Surrogate-model predictions

| compound | symmetry | case | theory | remark | transition level above valence band (-1/-2) [eV] |
|---|---|---|---|---|---|
| 4H-SiC | P63mc | substitutional Pt on the Si site immediately neighbouring the Bi-on-C substitution | estimated HSE06 | shallow levels aren't counted | 2.62 |